Machine-learning estimates, not calculations

Bi4Ge3O12(100) covered by RuSi(100); estimated r2SCAN+rVV10; W_sep: 1.6 J/m2
LaAsTe(001) covered by KDyS2(10-14); estimated r2SCAN+rVV10; W_sep: 0.8 J/m2
NaF(100) covered by CoSi2(111); estimated r2SCAN+rVV10 (remark: this method failed a lab check: work of separation); W_sep: 0.5 J/m2
BaBr2(100) covered by wurtzite CuI(10-10); estimated r2SCAN+rVV10; W_sep: 0.2 J/m2
GaSb(110) covered by Ni5Ge3(100); estimated r2SCAN+rVV10 (remark: this method failed a lab check: work of separation); W_sep: 2 J/m2
SrO-terminated SrTiO3(001) with an Ir(111) overlayer; estimated r2SCAN+rVV10 (remark: this method failed a lab check: a work of adhesion's change between two substrates); W_sep: 1 J/m2
TaNi2(112) covered by V3S(100); estimated r2SCAN+rVV10; W_sep: 4.7 J/m2
ScPd3(100) covered by ZrH2(101); estimated r2SCAN+rVV10; W_sep: 2.9 J/m2
Ti2N(111) covered by Au(100); estimated r2SCAN+rVV10; W_sep: 3.8 J/m2
F-43m InSb(110) on I-42m Cu2CdSnTe4(101); estimated r2SCAN+rVV10; W_sep: 0.7 J/m2
Li2O(111) covered by BaSe3(100); estimated r2SCAN+rVV10; W_sep: 0.3 J/m2
Mo-terminated Mo3Si(001) with a Zn(0001) overlayer; estimated r2SCAN+rVV10 (remark: this method has passed no lab check, and failed one on pairs that react); W_sep: 3 J/m2